Task: estimate the ML-r2SCAN+rVV10 result for the orthorhombic RbO(001)/cubic Na2Te(110) interface (remark: this method failed a lab check).
Answer: interfacial work of separation 0.14 J/m2

Task: estimate the ML-HSE06 + spin-orbit coupling result for CdS/In0.5625Al0.4375As0.25P0.75 on GaSb(001) (remark: this method failed a lab check).
Answer: VBO (first layer relative to the second layer) -0.92 eV

Q: What does ML-DFT-r2SCAN give for SrLaAlS4 (Cc)?
A: The electron effective mass m* is 1.19 mₑ.

Q: What does ML-DFT-HSE06 give for a substitutional Nb impurity at the Zr site in N2O3Zr3 (Cm) (remark: further charges may be stable)?
A: The E(0/−1) - E_VBM is 3.44 eV.